A neutral Fe vacancy in LiFeSe2 [Cm] (Fe-rich) was studied in ML-r2SCAN+rVV10, where its formation energy equals 2.55 eV.

Within ML-r2SCAN+rVV10 with HSE06 band edges, C2/c Bi2Ti4O11(100) on P3221 SiO2(10-10) is found to have a valence offset (film less substrate) of 1.51 eV.

Within ML-r2SCAN, MgHgF4 (magnesium mercury fluoride) [P21/c] is found to have a hole mass of 4.1 m_e.

Within ML-PBEsol, UAsO3 [R-3c] is found to have a bulk modulus of 121 GPa.

Cu4CdZnRh2O8 [P2] was studied in ML-HSE06, where its predicted band gap equals 1.98 eV.

Within ML-r2SCAN, Li10N3I [P-6m2] is found to have an electron effective mass of 0.39 electron masses.

amorphous Se56Al35Sc9 oxynitride with 5% N was studied in ML-HSE06 (remark: a learned potential made the glass), where its predicted gap with tail states equals 4.38 eV.

amorphous Sb40S34Te26 was studied in ML-r2SCAN+rVV10 (remark: a learned potential made the glass), where its formation energy equals -0.12 eV/atom.

Within ML-r2SCAN with HSE06's shift, melt-quenched amorphous Al19.4Si11.6La7.8O55.7N5.5 (remark: a learned potential made the glass; this method failed a lab check) is found to have a predicted Tauc gap of 5.67 eV.

NaLiSn2Te3 (sodium lithium tin telluride) [P63mc] was studied in ML-HSE06, where its predicted band gap equals 1.22 eV.

MgLi2 [Fd-3m] was studied in ML-PBEsol, where its shear modulus equals 9.9 GPa.

Within ML-HSE06, CaPb2O2Br2 [C2/m] is found to have a predicted band gap of 3.39 eV.

A missing sulfur atom (VS) in KTl7Mo3CS15 [Cc] (in the growth that favours it most) was studied in ML-r2SCAN with HSE06 band edges (remark: further charges may be stable), where its formation energy with Fermi level in mid gap equals 1.09 eV.

Within ML-r2SCAN, ScPd6Ga8 [R-3] is found to have a plasma frequency of 4.50 eV.

Within ML-HSE06, Zn16SnSi7O32 [I-4] is found to have an electronic permittivity of 3.05.

Within ML-LDA, a neutral missing platinum atom (VPt) in InMo8Pt3C4 (indium molybdenum platinum carbide) [P-3m1] (Pt-rich) is found to have a formation energy of 1.43 eV.